ML-DFT-r2SCAN predicts that GaAu3Sn [Cmcm] has an enthalpy of formation of -0.09 eV per atom. ML-r²SCAN+rVV10 predicts that AlBiIr4O14 [C2/m] has an enthalpy of formation of -1.12 eV per atom. ML-r²SCAN+rVV10 predicts that ZnAg [Fm-3m] has an enthalpy of formation of 0.03 eV per atom. ML-r²SCAN+rVV10 gives Ag2MnSe3 [Imm2] an enthalpy of formation of -0.29 eV per atom.